Q: What does ML-r²SCAN with HSE06 band edges give for the interface between TiPdGe and CdSe(0001) (remark: this method failed a lab check)?
A: The Schottky barrier to the conduction band is -0.4 eV.

Q: What does ML-r²SCAN with HSE06 band edges give for HfGe on GaN(0001) (remark: this method failed a lab check)?
A: The Schottky barrier to the conduction band is 0.7 eV.

Q: What does ML-r²SCAN with HSE06 band edges give for ScNi2 on Si(001), with segregated Li (remark: this method failed a lab check)?
A: The Schottky barrier to the conduction band is 0.3 eV.

Q: What does ML-r²SCAN with HSE06 band edges give for the interface between ZrNi3 and 3C-SiC(001) (remark: this method failed a lab check)?
A: The Schottky barrier to the conduction band is 0.6 eV.

Q: What does ML-r²SCAN with HSE06 band edges give for RhSn2 on InGaAs2(001) (remark: this method failed a lab check)?
A: The Schottky barrier to the conduction band is 0.0 eV.

Task: estimate the ML-r²SCAN with HSE06 band edges result for the interface between VNi3 and InGaP2(001) (remark: this method failed a lab check).
Answer: Schottky barrier to the conduction band 0.8 eV

Q: What does ML-r²SCAN with HSE06 band edges give for Ni3Sb on AlSb(001) (remark: this method failed a lab check)?
A: The Schottky barrier to the conduction band is 1.0 eV.

Q: What does ML-r²SCAN with HSE06 band edges give for the interface between VNi2 and GaAs(001) (remark: this method failed a lab check)?
A: The Schottky barrier to the conduction band is 0.7 eV.

Q: What does ML-r²SCAN with HSE06 band edges give for the interface between VPt2 and 3C-SiC(110) (remark: this method failed a lab check)?
A: The Schottky barrier to the conduction band is 0.7 eV.

Task: estimate the ML-r²SCAN with HSE06 band edges result for the interface between ZrNi2Ga and O-terminated diamond(111) (remark: this method failed a lab check).
Answer: Schottky barrier to the conduction band 4.1 eV

Q: What does ML-r²SCAN with HSE06 band edges give for the interface between Zr3Au and diamond(111) (remark: this method failed a lab check)?
A: The Schottky barrier to the conduction band is 4.0 eV.

Task: estimate the ML-r²SCAN with HSE06 band edges result for the interface between Re2P and diamond(111) (remark: this method failed a lab check).
Answer: Schottky barrier to the conduction band 4.4 eV

Task: estimate the ML-r²SCAN with HSE06 band edges result for the interface between ScGe and 3C-SiC(001) (remark: this method failed a lab check).
Answer: Schottky barrier to the conduction band 0.3 eV

Task: estimate the ML-r²SCAN with HSE06 band edges result for the interface between CuZn and N-terminated diamond(110) (remark: this method failed a lab check).
Answer: Schottky barrier to the conduction band 2.3 eV

Task: estimate the ML-r²SCAN with HSE06 band edges result for the interface between LaGa2 and O-terminated diamond(001) (remark: this method failed a lab check).
Answer: Schottky barrier to the conduction band 4.0 eV

Q: What does ML-r²SCAN with HSE06 band edges give for the interface between NbB2 and AlGaN2(000-1) (remark: this method failed a lab check)?
A: The Schottky barrier to the conduction band is 1.9 eV.

Q: What does ML-r²SCAN with HSE06 band edges give for the interface between NbGa3 and AlAs(001) (remark: this method failed a lab check)?
A: The Schottky barrier to the conduction band is 0.8 eV.

Q: What does ML-r²SCAN with HSE06 band edges give for the interface between CrGe and BP(001) (remark: this method failed a lab check)?
A: The Schottky barrier to the conduction band is 1.1 eV.

Q: What does ML-r²SCAN with HSE06 band edges give for the interface between NbNi3 and GaN(000-1) (remark: this method failed a lab check)?
A: The Schottky barrier to the conduction band is 1.0 eV.

Task: estimate the ML-r²SCAN with HSE06 band edges result for the interface between HfIr3 and InGaP2(001) (remark: this method failed a lab check).
Answer: Schottky barrier to the conduction band 0.7 eV

Q: What does ML-r²SCAN with HSE06 band edges give for the interface between Ni2Si and GaN(10-10) (remark: this method failed a lab check)?
A: The Schottky barrier to the conduction band is 0.9 eV.

Task: estimate the ML-r²SCAN with HSE06 band edges result for the interface between VP4 and 4H-SiC(0001) (remark: this method failed a lab check).
Answer: Schottky barrier to the conduction band 0.7 eV

Task: estimate the ML-r²SCAN with HSE06 band edges result for the interface between Nb3Ga and Ge(001) (remark: this method failed a lab check).
Answer: Schottky barrier to the conduction band 0.5 eV

Q: What does ML-r²SCAN with HSE06 band edges give for the interface between NbRh3 and InAlAs2(001) (remark: this method failed a lab check)?
A: The Schottky barrier to the conduction band is 0.6 eV.